At the ML-HSE06+SOC level, the interface of In0.1875Al0.1875Ga0.625P with InAlP (In content 6.25%) on a (001) GaAs substrate (remark: this method failed a lab check) shows an electron barrier from the first layer into the second of -0.38 eV.